Learned estimates of DFT results (not calculations)

We ran ML-r²SCAN on In₂O₃Sn₂ (P3̄m1) and found that its volume-normalised absorption cross-section of a small spherical particle in water over 400–700 nm is 19 μm²/μm³.

We ran ML-r²SCAN on NPtY₃ (I4/mcm) and found that its volume-normalised absorption cross-section of a small spherical particle in water over 400–700 nm is 19 μm²/μm³.

When WV3B4 (Imm2) is calculated with ML-r²SCAN, the volume-normalised absorption cross-section of a small spherical particle in water over 400–700 nm is 13 μm²/μm³.

We ran ML-r²SCAN on Ba2Sr3InPd5 (P-6m2) and found that its volume-normalised absorption cross-section of a small spherical particle in water over 400–700 nm is 24 μm²/μm³.

We ran ML-r²SCAN on BaBe₂Zn₃ (P6/mmm) and found that its volume-normalised absorption cross-section of a small spherical particle in water over 400–700 nm is 18 μm²/μm³.

We ran ML-r²SCAN on Ti4Si2N7 (P-3m1) and found that its volume-normalised absorption cross-section of a small spherical particle in water over 400–700 nm is 9 μm²/μm³.

We ran ML-r²SCAN on AuRhVZn (P4mm) and found that its volume-normalised absorption cross-section of a small spherical particle in water over 400–700 nm is 13 μm²/μm³.

When Ag₆SiZn (P6̄m2) is calculated with ML-r²SCAN, the volume-normalised absorption cross-section of a small spherical particle in water over 400–700 nm is 20 μm²/μm³.

We ran ML-r²SCAN on Ba₂Ni₄P₃Sn (P4mm) and found that its volume-normalised absorption cross-section of a small spherical particle in water over 400–700 nm is 25 μm²/μm³.

We ran ML-r²SCAN on Cu₃La₂Zn (P6₃/mmc) and found that its volume-normalised absorption cross-section of a small spherical particle in water over 400–700 nm is 18 μm²/μm³.

When Fe₂Mn₂Sc₃W₂ (P2₁/m) is calculated with ML-r²SCAN, the volume-normalised absorption cross-section of a small spherical particle in water over 400–700 nm is 13 μm²/μm³.

We ran ML-r²SCAN on GeNi₅Si (P4/mmm) and found that its volume-normalised absorption cross-section of a small spherical particle in water over 400–700 nm is 19 μm²/μm³.